Estimated by a model fitted to DFT

## HfO2 (Pca21), Nb on Hf's site next to Sn on Hf's site
ML-estimated HSE results
remark: shallow levels aren't counted
E(1−/2−) - E_VBM: 4.66 eV